Estimated by a model fitted to DFT

## V(110) in contact with Fe2P-structured Pd$_{2}$Si(11−21)
estimated r²SCAN+rVV10 results
remark: this method has passed no lab check, and failed one on pairs that react
reversible work per unit area to separate the interface into two free surfaces: 4.27 J m⁻²